Estimated by a model fitted to DFT

According to ML-r²SCAN+rVV10, Y(0001) on KBr(110) (rock salt structure) (remark: this method failed a lab check: a work of adhesion's change between two substrates) has a work of separation (WoS) of 0.59 J/m^2.
According to ML-r²SCAN+rVV10, Pm-3m TbHg(110) grown on F-43m BP(110) (remark: this method failed a lab check: work of separation) has a work of interfacial separation of 2.38 J/m^2.
According to ML-r²SCAN+rVV10, R-3 SbI3(01-12) on Fm-3m PbS(111) has a work of interfacial separation of 0.31 J/m^2.
At the ML-r²SCAN+rVV10 level, P6/mmm MgB2(10-11) grown on Pnnm CuSe2(101) shows a work of interfacial separation of 2 J/m^2.
According to ML-r²SCAN+rVV10, Fddd TiSi2(111) grown on Fm-3m NiO(100) (remark: this method failed a lab check: work of separation) has a work of interfacial separation of 1.15 J/m^2.
At the ML-r²SCAN+rVV10 level, P-3m1 Nd2O3(01-11) grown on R-3m Ca2AsI(0001) shows a work of interfacial separation of 0.29 J/m^2.
At the ML-r²SCAN+rVV10 level, P6_3/mmc AuSn(0001) grown on P-3m1 TiTe2(0001) shows a work of interfacial separation of 0.89 J/m^2.
At the ML-r²SCAN+rVV10 level, P6_3/mmc Ru(10-10) grown on F-43m BN(110) (remark: this method failed a lab check: work of separation) shows a work of interfacial separation of 2.23 J/m^2.
At the ML-r²SCAN+rVV10 level, P6_3/mmc Hf2S(0001) grown on P6_3/mmc Os(0001) shows a work of interfacial separation of 5.45 J/m^2.
According to ML-r²SCAN+rVV10, I4_1/amd GdVO4(100) grown on P-3m1 CaMg2N2(0001) has a work of interfacial separation of 1.02 J/m^2.
According to ML-r²SCAN+rVV10, Pm-3m SmRh(100) on Pm-3m KMgF3(100) (remark: this method failed a lab check: work of separation) has a work of interfacial separation of 0.92 J/m^2.
According to ML-r²SCAN+rVV10, Pnma Nb2C(201) grown on P6_3/mmc Sm(0001) has a work of interfacial separation of 3.27 J/m^2.
According to ML-r²SCAN+rVV10, Pm-3m LuMg(110) grown on Pbcn MgNb2O6(100) (remark: this method failed a lab check: work of separation) has a work of interfacial separation of 2.43 J/m^2.